Values estimated by a neural network for materials that may not exist (not first-principles results)

| formula | method | remark | Young's modulus [GPa] |
|---|---|---|---|
| a-Zn0.88Al0.12O1.06 | ML-r²SCAN+rVV10 | a learned potential made the glass | 91 |
| amorphous Ni39B48Nb13 | ML-r2SCAN meta-GGA | a learned potential made the glass; the modulus is about 15% above a fully relaxed glass's | 211 |
| a-Al0.76B0.13Sr0.11O1.45 | ML-r²SCAN+rVV10 | a learned potential made the glass | 115 |
| amorphous Na18Si22As7Se53 (at.%) | ML-r²SCAN+rVV10 | a learned potential made the glass | 18.2 |
| amorphous Co0.79Ta0.21 alloy | ML-r2SCAN meta-GGA | a learned potential made the glass; the modulus is about 15% above a fully relaxed glass's | 170 |
| a-B0.71Si0.21Ca0.08O1.565 | ML-r²SCAN+rVV10 | a learned potential made the glass | 38.6 |
| amorphous zirconium hafnium yttrium aluminum oxynitride (Hf/(Zr+Hf+Y+Al) = 0.31, Y/(Zr+Hf+Y+Al) = 0.16, Al/(Zr+Hf+Y+Al) = 0.05, N/(N+O) = 0.19) | ML-r²SCAN+rVV10 | a learned potential made the glass | 142 |
| a-In0.39Zn0.35Si0.26O1.455 | ML-r²SCAN+rVV10 | a learned potential made the glass | 92 |
| a-Nb0.42Ge0.27W0.21In0.1O2.37 | ML-r²SCAN+rVV10 | a learned potential made the glass | 49.9 |
| amorphous W63Si37 | ML-r2SCAN meta-GGA | a learned potential made the glass; the modulus is about 15% above a fully relaxed glass's | 229 |
| amorphous Pt59Ni34Nb7 | ML-r2SCAN meta-GGA | a learned potential made the glass; the modulus is about 15% above a fully relaxed glass's | 127 |
| a-In0.84Hf0.16O1.58 | ML-r²SCAN+rVV10 | a learned potential made the glass | 113 |
| a-Ta0.47Ti0.27Al0.24Nb0.02O2.125 | ML-r²SCAN+rVV10 | a learned potential made the glass | 105 |
| a-Ti0.53Sc0.47O1.765 | ML-r²SCAN+rVV10 | a learned potential made the glass | 131 |
| a-Ga0.13Ge0.05Si0.27P0.55 | ML-r²SCAN+rVV10 | a learned potential made the glass | 71 |
| a-Ge0.33Sb0.27Te0.2Se0.2 | ML-r²SCAN+rVV10 | a learned potential made the glass | 29.7 |
| amorphous Cr0.59Zr0.08Hf0.05B0.28 alloy | ML-r2SCAN meta-GGA | a learned potential made the glass; the modulus is about 15% above a fully relaxed glass's | 166 |
| amorphous In37Sn33Lu17Zr13 oxide | ML-r²SCAN+rVV10 | a learned potential made the glass | 118 |
| a-La0.68Nb0.27Hf0.05O1.795 | ML-r²SCAN+rVV10 | a learned potential made the glass | 82 |
| amorphous magnesium silicon oxynitride (Si/(Mg+Si) = 0.47, N/(N+O) = 0.82) | ML-r²SCAN+rVV10 | a learned potential made the glass | 179 |
| a-Zr0.44Ti0.3Al0.15Ta0.11O1.98 | ML-r²SCAN+rVV10 | a learned potential made the glass | 130 |
| amorphous Nb0.86Si0.14 alloy | ML-r2SCAN meta-GGA | a learned potential made the glass; the modulus is about 15% above a fully relaxed glass's | 133 |
| amorphous Fe0.69Zr0.05Si0.07P0.19 alloy | ML-r2SCAN meta-GGA | a learned potential made the glass; the modulus is about 15% above a fully relaxed glass's | 149 |
| amorphous Ni0.61Ta0.12B0.27 alloy | ML-r2SCAN meta-GGA | a learned potential made the glass; the modulus is about 15% above a fully relaxed glass's | 169 |